# ML estimates for possibly hypothetical materials (not simulated directly)

Compound & Symmetry & Case & Theory & Result \\
\hline
C5H12CuI2O4 & P-1, No. 2 & - & ML-r2SCAN+rVV10 & predicted gap slope with log volume 0.1 eV \\
CdAl2SnAs4 & I-42m & at 300 K & ML-r2SCAN+rVV10 & isochoric heat capacity 1.5 MJ/(m³ K) \\